Estimates for ideal, clean interfaces

estimated r2SCAN+rVV10 gives zirconium nitride (100) [Fm$\bar{3}$m] grown on tantalum phosphide (001) [I4$_{1}$md] a work of interfacial separation of 5.41 J/m².
estimated r2SCAN+rVV10 predicts that gallium(100) [Cmce] grown on cobalt(111) [Fm$\bar{3}$m] has a work of interfacial separation of 3.35 J/m².
estimated r2SCAN+rVV10 gives cobalt distannide (110) [I4/mcm] grown on PdCoO$_{2}$(01$\bar{1}$2) [R$\bar{3}$m] a work of interfacial separation of 1.76 J/m².
estimated r2SCAN+rVV10 gives titanium trialuminide (001) [I4/mmm] grown on lithium oxide (111) [Fm$\bar{3}$m] (remark: this method failed a lab check: work of separation) a work of interfacial separation of 0.81 J/m².
estimated r2SCAN+rVV10 predicts that Cu$_{3}$Au(111) [Pm$\bar{3}$m] grown on LaZn(110) [Pm$\bar{3}$m] has a work of interfacial separation of 2.51 J/m².
estimated r2SCAN+rVV10 predicts that manganese sulfide (100) [Fm$\bar{3}$m] grown on NaRhO$_{2}$(0001) [R$\bar{3}$m] has a work of interfacial separation of 0.72 J/m².
estimated r2SCAN+rVV10 gives ceria(111) [Fm$\bar{3}$m] grown on magnesium silicide (111) [Fm$\bar{3}$m] a work of interfacial separation of 1.19 J/m².
estimated r2SCAN+rVV10 gives I41md NbAs(001) on P63/mmc Ho(10-10) a work of interfacial separation of 3.53 J/m².